compound  method  Schottky barrier Φn [eV]
Y(0001) on MgTiO3(0001) (ilmenite structure)  ML-r2SCAN+rVV10 with HSE06 band edges  0.54